Neural-network predictions for real and hypothetical materials (not calculations)

ML-r2SCAN meta-GGA gives Co₁₀LaMg (Pmmm, No. 47) a plasma frequency of 3.9 eV.

ML-r2SCAN meta-GGA gives CdCuNi₂ (Pmmn, No. 59) a plasma frequency of 5.0 eV.

ML-r2SCAN meta-GGA gives Ce₂Co₃Zn₅ (Ibam, No. 72) a plasma frequency of 1.9 eV.

ML-r2SCAN meta-GGA predicts that Ge3In4P4 (Immm) has a plasma frequency of 4.3 eV.

ML-r2SCAN meta-GGA predicts that AuGaMn₂Rh₂Ru₂ (P4̄m2, No. 115) has a plasma frequency of 3.4 eV.

ML-r2SCAN meta-GGA gives C₄SiTi₆ (Fm3̄m, No. 225) a plasma frequency of 2.7 eV.

ML-r2SCAN+rVV10 gives La₄S₇Y (Cm, No. 8) a plasma frequency of 1.8 eV.

ML-r2SCAN meta-GGA gives AgPd₂Zn₃ (P3̄m1, No. 164) a plasma frequency of 7.5 eV.